Wherever a method is named below, the value is a machine-learned estimate of what it would give, not a calculation or measurement. Some random noise has been added.

Within ML-predicted DFT (r2SCAN), the interfacial dopant segregation energy for scandium at an interstitial site at the interface between ErAu (relaxed from COD 1510124) and SiGe (110) (remark: an idealized interface) comes to -2.3 eV.
The short answer is that the ML-predicted DFT (r2SCAN) film-substrate work of separation (including relaxation, with the impurity remaining on the surface where it is more stable) for Ag (111) on delafossite-type PtCoO2 (01-12) with boron at a dose of 9.3e14 cm^-2 trapped beneath the film (remark: not checked against measurements) is 1.5 J m⁻².
Turning to the V (110)/orthorhombic perovskite-type LaInO3 (100) interface after the addition of 9.6e14 atoms/cm² of carbon (remark: this method failed a lab check: a work of adhesion's change between two substrates), the ML-predicted r2SCAN+rVV10 relaxed work of separation (cost per unit area of detaching the film, with the impurity on the more favourable face) amounts to about 1.2 J m⁻².
The ML-predicted hybrid DFT (HSE06) data give the pair binding energy (neutral defects, energy released on pairing) for a pair made of a Ti dopant on a W site and an As dopant on a Se site (Ti(W)–As(Se)) in 2H-tungsten(IV) selenide (P6_3/mmc) as 0.6 eV.
Turning to a complex of Al in an interstitial position and a Hf substitutional on Si in quartz (silicon dioxide) (P3221), the ML-predicted hybrid DFT (HSE06) binding energy (neutral defects, energy released on pairing) amounts to 2.0 eV.
Turning to Zn (0001) deposited over nitrogen at 0.61 monolayer coverage on Ga2O3 (100) (β-gallia type) (remark: not checked against measurements), the ML-predicted DFT (r2SCAN) film-substrate work of separation (including relaxation, with the impurity remaining on the surface where it is more stable) amounts to 0.05 J m⁻².
The pair binding energy for neutral defects (isolated defects minus complex) obtained with ML-predicted hybrid DFT (HSE06) for the Sb_B–C_As pair in cubic boron monoarsenide (F4̄3m) is about 3.4 eV.
